Surrogate-model predictions

We ran ML-predicted r2SCAN+rVV10 on LiZnP (110) with a SrHfO$_{3}$ (010) overlayer and found that its work of separation per unit area is 1.09 J m-2.
We ran ML-predicted r2SCAN+rVV10 on Fm-3m CaO(100) on Fm-3m SrPo(100) and found that its work of separation per unit area is 0.61 J m-2.
When Sm$_{2}$O$_{2}$Se (01$\bar{1}$1) with a Cd (0001) overlayer is calculated with ML-predicted r2SCAN+rVV10 (remark: this method failed a lab check: work of separation), the work of separation per unit area is 0.52 J m-2.
When PtSb (10$\bar{1}$1) with a Ni (100) overlayer is calculated with ML-predicted r2SCAN+rVV10, the work of separation per unit area is 3.07 J m-2.
We ran ML-predicted r2SCAN+rVV10 on tetragonal BaTiO$_{3}$ (110) with a BaGeF$_{6}$ (01$\bar{1}$2) overlayer and found that its work of separation per unit area is 0.85 J m-2.
We ran ML-predicted r2SCAN+rVV10 on PbSe (111) with an AcH$_{2}$ (111) overlayer (remark: this method failed a lab check: work of separation) and found that its work of separation per unit area is 0.8 J m-2.
When SiS$_{2}$ (100) with a La$_{4}$Ti$_{3}$O$_{12}$ (01$\bar{1}$2) overlayer is calculated with ML-predicted r2SCAN+rVV10, the work of separation per unit area is 0.24 J m-2.
We ran ML-predicted r2SCAN+rVV10 on Ti$_{6}$Ge$_{5}$ (010) with a RuB$_{2}$ (110) overlayer and found that its work of separation per unit area is 3.37 J m-2.
We ran ML-predicted r2SCAN+rVV10 on SrZnF$_{4}$ (001) with a Ni$_{3}$Si (100) overlayer (remark: this method failed a lab check: work of separation) and found that its work of separation per unit area is 0.82 J m-2.
When MgTiO$_{3}$ (01$\bar{1}$2) with a Mo (110) overlayer is calculated with ML-predicted r2SCAN+rVV10 (remark: this method failed a lab check: work of separation), the work of separation per unit area is 1.99 J m-2.
We ran ML-predicted r2SCAN+rVV10 on the orthorhombic perovskite-type LaGaO$_{3}$ (010)–Ni (001) interface (remark: this method failed a lab check: a work of adhesion's change between two substrates) and found that its interface separation energy is 2.42 J m-2.
We ran ML-predicted r2SCAN+rVV10 on R-3m PdCoO2(0001) on P63/mmc Zr(0001) and found that its work of separation per unit area is 6.17 J m-2.